About these data: all values are estimated by a machine-learned model of the named method and are neither calculated nor measured. Some random noise has been added.

Evaluating the segregation energy (negative when the best interface site is more stable than a site inside the semiconductor) for one Co atom in an interstitial position at an interface site in the ScSi/Ge(001) stack (remark: an idealized interface) with ML-estimated r²SCAN gives -2.5 eV.
In the ML-estimated r²SCAN+rVV10 description of MgF2(101) coated with Tl(0001), with B impurities at 4.9e14 cm⁻² at the boundary (remark: this method failed a lab check: a work of adhesion's change between two substrates), the work of separation (relaxed separated slabs minus the joined interface, per unit area, with the impurity on its preferred side) is about 0.2 J/m2.
The entry for IrGa on SiGe(110) with an interstitial Na atom at the interface (remark: an idealized interface) records the ML-estimated r²SCAN dopant segregation energy (positive if the dopant prefers the semiconductor interior to every interface site) as about -1.3 eV.
The total binding energy (energy released on assembling the neutral cluster from isolated neutral defects) obtained with ML-estimated HSE for the dopant-decorated vacancy P3V in diamond cubic silicon (Fd-3m, no. 227) is 5.1 eV.
The ML-estimated r²SCAN result for the impurity-modified work of separation of a film of Pb(001) on Ti2N(111) with 9.3 atoms of H per square nanometre at the interface (remark: not checked against measurements) is 0.18 J/m2.
